* Ga₂Ni₆SiSn₂U₄ (space group P6₃/mmc): ML-r2SCAN meta-GGA unscreened plasma frequency 1.54 eV
* Ca₂Ga₁₈Sc₁₀Y₃ (space group P1̄): ML-r2SCAN meta-GGA unscreened plasma frequency 2.36 eV
* Cu₃Ni₆Pd₂Rh (space group Pmmn): ML-r2SCAN meta-GGA unscreened plasma frequency 4.62 eV
* Rh4Sn3P (space group Pm): ML-r2SCAN meta-GGA unscreened plasma frequency 3.75 eV
* Sr2Rh5Te4 (space group Fmmm): ML-r2SCAN meta-GGA unscreened plasma frequency 2.53 eV
* Cu₃Ga₃NiRh₂ (space group P6̄2m): ML-r2SCAN meta-GGA unscreened plasma frequency 4.91 eV
* Mn2SnSi (space group I4mm): ML-r2SCAN meta-GGA unscreened plasma frequency 3.11 eV
* Cu₂₀La₃Pu₆Si (space group C2/c): ML-r2SCAN meta-GGA unscreened plasma frequency 1.61 eV
* Fe₂OSZn (space group P4/mmm): ML-r2SCAN meta-GGA unscreened plasma frequency 2.20 eV
* Cu₄MgScSn₂ (space group P4/mmm): ML-r2SCAN meta-GGA unscreened plasma frequency 4.83 eV
* Ag₂Rh₃Sr₂ (space group Cmcm): ML-r2SCAN meta-GGA unscreened plasma frequency 2.79 eV
* Y₂Zn₃ (space group Cmcm): ML-r2SCAN, from the Fermi surface average plasma frequency ωp 3.75 eV
* Ti3NbZn3Ru5 (space group I-43m): ML-r2SCAN meta-GGA unscreened plasma frequency 2.64 eV
* B₆Sc₂Si (space group P6/mmm): ML-r2SCAN meta-GGA unscreened plasma frequency 5.18 eV
* Ba₃FeSe₉Ti₂ (space group P3̄m1): ML-r2SCAN meta-GGA unscreened plasma frequency 1.84 eV
* InPtRuSc (space group P4/n): ML-r2SCAN meta-GGA unscreened plasma frequency 2.66 eV
* YTeIn2 (space group P4/mmm): ML-r2SCAN meta-GGA unscreened plasma frequency 5.95 eV
* La3RhPd2In3 (space group P3m1): ML-r2SCAN meta-GGA unscreened plasma frequency 3.08 eV
* Co₄La₃MgSm₈ (space group P2/m): ML-r2SCAN meta-GGA unscreened plasma frequency 1.89 eV
* ErTe₈V₆ (space group R3̄): ML-r2SCAN meta-GGA unscreened plasma frequency 0.81 eV
* AuGe₂Rh₂Zn (space group I4/mmm): ML-r2SCAN meta-GGA unscreened plasma frequency 5.05 eV
* S₃Sc₄Se₅Zr₂ (space group C2/m): ML-r2SCAN meta-GGA unscreened plasma frequency 3.17 eV
* As₂P₃Sr₈ (space group P3m1): ML-r2SCAN+rVV10 unscreened plasma frequency 0.84 eV
* Y4Mn3Al2Pd9Au3 (space group Pm): ML-r2SCAN meta-GGA unscreened plasma frequency 3.02 eV
* Ag₂MgPd₂Zr₂ (space group C2/m): ML-r2SCAN meta-GGA unscreened plasma frequency 3.41 eV
* CMg₂Y₆ (space group P2₁/c): ML-r2SCAN meta-GGA unscreened plasma frequency 1.33 eV
* CoH₃Rh₅ (space group Cm): ML-r2SCAN, from the Fermi surface average plasma frequency ωp 4.33 eV
* GaIn₄Sc₆ (space group P4/mmm): ML-r2SCAN meta-GGA unscreened plasma frequency 2.77 eV
* PdPt₉Sn₂ (space group P4/mmm): ML-r2SCAN meta-GGA unscreened plasma frequency 3.41 eV
* Mg5Co5Pt4Rh6C5 (space group I4/m): ML-r2SCAN meta-GGA Drude plasma frequency calculated with r2SCAN 2.44 eV
* AlCoLa₆ (space group Pbcn): ML-r2SCAN meta-GGA unscreened plasma frequency 1.95 eV
* NiPd₅Pt₆ (space group P2/m): ML-r2SCAN meta-GGA unscreened plasma frequency 5.63 eV